# Surrogate-model predictions for materials that may not exist (not first-principles results)

[ML-DFT-r2SCAN] Al7Ac7B16TeO48 (#1): pressure derivative of the band gap = 28 meV/GPa
[ML-r2SCAN+U] Sr3LaMnCrO8 (Amm2): pressure derivative of the band gap = 9 meV/GPa
[ML-r2SCAN+U] radium nickel oxide (RaNi4O8) (#166): pressure derivative of the band gap = -16 meV/GPa
[ML-r2SCAN+rVV10] BeHg4Te5 (I-4m2): pressure derivative of the band gap = 65 meV/GPa
[ML-DFT-r2SCAN] magnesium aluminum rhodium selenide (Mg2Al3RhSe8) (#166): pressure derivative of the band gap = 6 meV/GPa
[ML-DFT-r2SCAN] Na3GdCl6 (P21/c): pressure derivative of the band gap = 23 meV/GPa
[ML-r2SCAN+U+rVV10] indium chromium fluoride (InCrF3) (#2): pressure derivative of the band gap = -169 meV/GPa
[ML-DFT-r2SCAN] yttrium manganese selenide (Y4MnSe7) (#8): pressure derivative of the band gap = -52 meV/GPa
[ML-r2SCAN+rVV10] SnAg2Se2S (#36): pressure derivative of the band gap = 20 meV/GPa
[ML-DFT-r2SCAN] lanthanum manganese aluminum sulfide (La3MnAlS7) (#173): pressure derivative of the band gap = -15 meV/GPa
[ML-r2SCAN+rVV10] Tl2CuZnScSe4 (R3m): pressure derivative of the band gap = -16 meV/GPa
[ML-DFT-r2SCAN] magnesium tin arsenide (MgSnAs2) (#122): pressure derivative of the band gap = 97 meV/GPa